Surrogate-model predictions for known or invented materials (not simulated directly)

| crystal | symmetry | theory | remark | result |
|---|---|---|---|---|
| AlRh2Mg6 | C2/m, #12 | ML-r²SCAN | - | formation energy -0.3 eV per atom |
| a-Si0.71B0.13Al0.1Y0.06O1.86 | - | ML-r2SCAN+rVV10 | a learned potential made the glass | density 2.4 g/cm³ |